Compound, Theory, Remark, Estimated Tauc gap energy ET [eV]
"Si–Ba–Al–La–O–N glass (29.1 at.% Si, 4.8 at.% Ba, 1.9 at.% Al, 1.5 at.% La, 52.1 at.% O and 10.7 at.% N)", ML-r²SCAN with HSE06's shift, a learned potential made the glass; this method failed a lab check, 5.6
GaSiAsTe glass (atomic ratio Ga:Si:As:Te = 9:13:45:33), ML-r²SCAN with HSE06's shift, a learned potential made the glass; this method failed a lab check, 0.9
"Sn–Te–Hf–O glass (20 at.% Sn, 9.3 at.% Te, 4 at.% Hf and 66.7 at.% O)", ML-r²SCAN with HSE06's shift, a learned potential made the glass; this method failed a lab check, 3.1
"Zr–Sc–Ta–La–O glass (13.5 at.% Zr, 9.7 at.% Sc, 6.9 at.% Ta, 4.5 at.% La and 65.5 at.% O)", ML-r²SCAN with HSE06's shift, a learned potential made the glass; this method failed a lab check, 5.0